Machine-learned estimates follow: all values approximate what the named method would give, and none is a calculation or measurement. Some random noise has been added.

In the case of the 1NN complex of one Au atom in place of a host Ca atom with the Y_Ca substitutional defect in fluorite CaF2, the neutral complex binding energy from estimated HSE06 is 6.5 eV.
The estimated r2SCAN data give the segregation energy per atom (most stable interface position minus a position inside the semiconductor) for interstitial Pt at the buried interface of Gd5Si3 (relaxed from COD 1533596)-covered Si(111) (remark: an idealized interface) as about -3.49 eV.
For K(110) in contact with B-ended CuAl2-type Ta2B(001) across an interface containing an amount of F equivalent to 1.29 ML (remark: not checked against measurements), the relaxed adhesion energy (work per area to split the interface, minimized over which surface keeps the impurity) at the estimated r2SCAN level of theory is about 0.26 J/m2.
With estimated r2SCAN, the segregation energy (negative when the best interface site is more stable than a site inside the semiconductor) for ScB2 on SiGe(001) with an interstitial Zn atom at the interface (remark: an idealized interface) is -2.1 eV.
[estimated r2SCAN] The work of adhesion (energy per area to part the interface into relaxed surfaces, leaving the impurity where the energy is lower) for Rh(111)/delafossite-type PdCoO2(01-12) with Zr at 0.58 monolayer coverage between film and substrate (remark: not checked against measurements) is 3.0 J/m2.
Applied to the Cr interstitial placed at the ZrGe-on-Si(111) interface (remark: an idealized interface), estimated r2SCAN gives the energy of segregation (dopant at the optimal interface site minus dopant in the semiconductor) as -2.5 eV.
The estimated r2SCAN segregation energy (energy change on moving the dopant from inside the semiconductor to its most stable interface site) for one S atom in place of a host Si atom at an interface site in the Er5Si3 (Mn5Si3 type)/SiGe(001) stack (remark: an idealized interface) is -5.0 eV.
According to estimated HSE06, the interstitial-to-cluster binding energy for an interstitial W atom attached to a single Zn3V defect in silicon (remark: all defects neutral) equals about 2.19 eV.
[estimated HSE06] The binding energy (energy released when two neutral defects form a neutral pair) for the nearest-neighbour pair of Pt on the Cd sublattice and H at an interstitial site in zinc-blende CdTe is 2.2 eV.
We report the estimated HSE06 pair dissociation energy (energy needed to split the neutral pair into isolated neutral defects) for one vanadium atom in place of a host Zr atom and an interstitial Ag atom in adjacent positions in the monoclinic ZrO2 lattice as about 1.44 eV.
The value we adopt for the estimated HSE06 neutral binding energy (referenced to the two isolated neutral defects, positive if pairing is favoured) of bulk hexagonal BN containing an interstitial Fe atom and a single B interstitial as nearest neighbours is 3.17 eV.
